Estimates for ideal, clean interfaces

Q: What does ML-predicted r2SCAN+rVV10 give for Cd (0001) bonded to VN (110) (remark: this method has passed no lab check, and failed one on pairs that react)?
A: The work of separation is 1.54 J/m².